Q: What does ML-r2SCAN+rVV10 with HSE06 band edges give for orthorhombic Sr3Sn2O7(100) with an orthorhombic CrB(010) overlayer (remark: this method failed a lab check)?
A: The electron barrier is 0.1 eV.

Task: estimate the ML-r2SCAN+rVV10 with HSE06 band edges result for cubic PbSe(100) with a hexagonal PtSb(10-10) overlayer (remark: this method failed a lab check).
Answer: electron barrier 0.1 eV

Task: estimate the ML-r2SCAN+rVV10 with HSE06 band edges result for Pm-3m NbIr3(100) on R-3m RbNdS2(0001) (remark: this method failed a lab check; 4f levels left out).
Answer: electron barrier 2.8 eV

Q: What does ML-r2SCAN+rVV10 with HSE06 band edges give for rhombohedral GeSb2Te4(0001) with a hexagonal Lu(10-10) overlayer (remark: this method failed a lab check)?
A: The electron barrier is 0.0 eV.

Q: What does ML-r2SCAN+rVV10 with HSE06 band edges give for hexagonal CdSe(10-10) with a hexagonal Mg(0001) overlayer (remark: this method failed a lab check)?
A: The electron barrier is -0.1 eV.

Task: estimate the ML-r2SCAN+rVV10 with HSE06 band edges result for trigonal La2O2S(0001) with a cubic Al(111) overlayer (remark: this method failed a lab check).
Answer: electron barrier 0.9 eV

Q: What does ML-r2SCAN+rVV10 with HSE06 band edges give for orthorhombic AlGaN2(010) [wurtzite (10-10)] with a hexagonal LaZn5(10-10) overlayer (remark: this method failed a lab check)?
A: The electron barrier is 2.0 eV.

Q: What does ML-r2SCAN+rVV10 with HSE06 band edges give for Pm-3m LaSn3(110) on R-3c CaCO3(10-11) (remark: this method failed a lab check)?
A: The electron barrier is 2.4 eV.